Machine-learning estimates, not calculations

Calculations on I-42m Cu2HgGeS4(110) on Pna21 CdP2(110) with surrogate r2SCAN+rVV10 yield a work of separation of 0.63 J/m².
With surrogate r2SCAN+rVV10, we obtain for LiPd(0001) (P$\bar{6}$m2) on top of LaNi$_{2}$(111) (Fd$\bar{3}$m) a work of separation of 2.9 J/m².
Calculations on Ti(10$\bar{1}$0) (P6$_{3}$/mmc) on top of C(111) (Fd$\bar{3}$m) with surrogate r2SCAN+rVV10 (remark: this method failed a lab check: work of separation) yield a work of separation of 5.86 J/m².
Calculations on YGe(001) (Cmcm) on top of Ta(110) (Im$\bar{3}$m) with surrogate r2SCAN+rVV10 yield a work of separation of 2.93 J/m².
Calculations on Pm-3m LaSn3(110) on F-43m AgI(110) with surrogate r2SCAN+rVV10 (remark: this method failed a lab check: work of separation) yield a work of separation of 1 J/m².
Calculations on Pd$_{2}$B(110) (Pnnm) on top of YPtSb(110) (F$\bar{4}$3m) with surrogate r2SCAN+rVV10 (remark: this method failed a lab check: work of separation) yield a work of separation of 2.15 J/m².
With surrogate r2SCAN+rVV10, we obtain for HoRh(111) (Pm$\bar{3}$m) on top of Ni$_{3}$Sn$_{4}$(001) (C2/m) a work of separation of 2.9 J/m².
Calculations on ZrSi(010) (Cmcm) on top of ZrMo$_{2}$(100) (Fd$\bar{3}$m) with surrogate r2SCAN+rVV10 yield a work of separation of 4.23 J/m².
With surrogate r2SCAN+rVV10, we obtain for AgAlS$_{2}$(103) (I$\bar{4}$2d) on top of NaRhO$_{2}$(0001) (R$\bar{3}$m) a work of separation of 0.71 J/m².
With surrogate r2SCAN+rVV10, we obtain for TaAs(001) (I4$_{1}$md) on top of TaRu(101) (P4/mmm) a work of separation of 4.79 J/m².
With surrogate r2SCAN+rVV10, we obtain for WC(10$\bar{1}$1) (P$\bar{6}$m2) on top of WB$_{2}$(10$\bar{1}$2) (P6$_{3}$/mmc) a work of separation of 4.71 J/m².
Calculations on YF$_{3}$(101) (Pnma) on top of LuNbO$_{4}$(010) (C2/c) with surrogate r2SCAN+rVV10 yield a work of separation of 0.85 J/m².
With surrogate r2SCAN+rVV10, we obtain for Sr$_{2}$Nb$_{5}$O$_{9}$(001) (P4/mmm) on top of SiSe$_{2}$(110) (Ibam) (remark: this method failed a lab check: work of separation) a work of separation of 0.75 J/m².
Calculations on ZnCl$_{2}$(110) (Pna2$_{1}$) on top of TiCoSb(110) (F$\bar{4}$3m) with surrogate r2SCAN+rVV10 yield a work of separation of 0.99 J/m².
Calculations on Fm-3m Co2FeAl(111) on Cmce LaOS(110) with surrogate r2SCAN+rVV10 (remark: this method failed a lab check: work of separation) yield a work of separation of 2.11 J/m².
Calculations on Pd$_{4}$S(001) (P$\bar{4}$2$_{1}$c) on top of Fe$_{2}$B(001) (I4/mcm) with surrogate r2SCAN+rVV10 yield a work of separation of 4.4 J/m².